Estimates from a network trained on simulations for real and hypothetical materials

According to ML-r²SCAN+rVV10, Bi4Sb3Se [Cmmm] has a lowest plasmon energy ħω_pl of 9.4 eV. At the ML-r2SCAN level, Nb2CrCo3Ir3Pd3 [Cmmm] shows a Poisson's ratio of 0.295. According to ML-r2SCAN, a neutral Al vacancy in CaZn9Al2 [I41/amd] (Al-rich) has an unrelaxed defect formation energy of 0.77 eV. At the ML-r2SCAN level, ZnPdCoTi [P4mm, No. 99] shows a wavelength of the reflectance dip of 544 nm.